Mg0.08Cd0.92, ML-estimated elastic constant C13: 44.4 gigapascals (RT)